Estimates for ideal, clean interfaces

formula; functional; remark; work of separation W_sep [J/m^2]
TiAl3(112)/NdMg2(111) stack; ML-estimated r2SCAN+rVV10; -; 2.2
ScSi(001)/Ca2GeO4(010) stack; ML-estimated r2SCAN+rVV10; this method failed a lab check: work of separation; 1.4
Fd-3m TiW(100) [bcc (100)] on Fm-3m CoSi2(111); ML-estimated r2SCAN+rVV10; -; 4.3
ZrGe2(001)/CuAu(101) stack; ML-estimated r2SCAN+rVV10; -; 2.1
Cu2SiSe3(010)/CdTe(100) stack; ML-estimated r2SCAN+rVV10; -; 0.3
YGe(010)/Ni2Ge(101) stack; ML-estimated r2SCAN+rVV10; -; 2.9
CaCN2(01-12)/LiBr(100) stack; ML-estimated r2SCAN+rVV10; -; 0.4
NbC(100)/YScO3(001) stack; ML-estimated r2SCAN+rVV10; this method failed a lab check: work of separation; 1.9
Fm-3m Cu(111) on Pm-3m LaMg(100); ML-estimated r2SCAN+rVV10; -; 2.5
Fm-3m Pt(100) on Fm-3m Li2Se(111); ML-estimated r2SCAN+rVV10; this method failed a lab check: work of separation; 1.2
PdCoO2(0001)/hexagonal YSi2(10-11) stack; ML-estimated r2SCAN+rVV10; -; 4.4
TiO2(100) (P42/mnm)/Li2ZrF6(10-10) stack; ML-estimated r2SCAN+rVV10; -; 0.3
Al(110)/SrHCl(001) stack; ML-estimated r2SCAN+rVV10; this method failed a lab check: work of separation; 0.3
Zr5Te4(100)/MgSc2S4(110) stack; ML-estimated r2SCAN+rVV10; this method failed a lab check: work of separation; 0.7
CoSi(110)/Mo2N(001) stack; ML-estimated r2SCAN+rVV10; -; 3.3
NbP(103)/SrCaSn(100) stack; ML-estimated r2SCAN+rVV10; this method failed a lab check: work of separation; 1.3
Pnma Cr3C(010) on P63/mmc Ti3SiC2(0001); ML-estimated r2SCAN+rVV10; -; 5.9
Ni3C(10-14)/Sc5Si3(10-10) stack; ML-estimated r2SCAN+rVV10; -; 4.3
RuAl(100)/ZrS(001) stack; ML-estimated r2SCAN+rVV10; -; 3.2
I4/mcm V5Si3(100) on P4/nmm BaZrN2(001); ML-estimated r2SCAN+rVV10; this method failed a lab check: work of separation; 1.8
Y3TaO7(010)/KF(100) stack; ML-estimated r2SCAN+rVV10; -; 0.6
Pd(111) coating on TiC(001); ML-estimated r2SCAN+rVV10; this method has passed no lab check, and failed one on pairs that react; 3
SrTl(110)/BaSrTi2O6(110) [perovskite (100)] stack; ML-estimated r2SCAN+rVV10; this method failed a lab check: work of separation; 1.7
LaCuO3(01-12)/LaRh(010) stack; ML-estimated r2SCAN+rVV10; -; 5